1. MgGa$_{2}$ contact on AlGaN$_{2}$(000$\bar{1}$): ML-r2SCAN with HSE06 band edges (remark: this method failed a lab check) Schottky barrier height for electrons 1.27 eV